The ML-estimated longitudinal velocity of CaMgNiP2 (room temperature) is 6544 m/s.